* H-terminated diamond(001) covered by YSi: ML-DFT-r2SCAN interface energy per unit area 1.4 J/m²
* LaAl0.75Y0.25O3/KTa0.75Nb0.25O3 heterostructure, strained to PrScO3 (001): an ML model of a dielectric-dependent hybrid+SOC (remark: this method failed a lab check) valence band lineup (LaAl0.75Y0.25O3 measured from KTa0.75Nb0.25O3) 0.0 eV